Estimates, from a fitted model

For each compound: ML-estimated elastic modulus [GPa]; ML-estimated enthalpy of formation [eV/atom]; ML-estimated melting point [kelvin]; ML-estimated α_L [×10⁻⁶ K⁻¹]
Zr3AlCN (P63/mmc) = 270 -1.19 2500 7.3
Ti3Si0.56Ge0.44C2 = 320 -0.90 2500 9.3
ZnRuP = 190 -0.47 1500 11.9
Ti0.89Ru0.11C (Fm-3m, No. 225) = 450 -0.88 2900 8.2
Ta0.56Fe0.44 = 260 -0.14 2000 8.4
CuBi0.89Pb0.11TeO = 52 -0.63 1100 16.7
Gd2CaAl2O7 (I4/mmm, No. 139) = 270 -3.63 2200 9.4
Gd2Fe2Si2C (C2/m, No. 12) = 170 -0.64 1700 10.8